amorphous Te57In23Sn15Si5
functional: ML-r2SCAN+rVV10
remark: a learned potential made the glass
formation energy per atom: -0.20 eV atom⁻¹

Ba3HfTi2B6O18 (R-3)
functional: ML-r²SCAN
electronic contribution to the dielectric constant: 3.59

BaTiTeO6 (P312)
functional: ML-r²SCAN
compression modulus: 99 GPa

Ni2Ga3 on Ge(001)
functional: ML-r2SCAN with HSE06 band edges
remark: this method failed a lab check
n-type SBH: 0.57 eV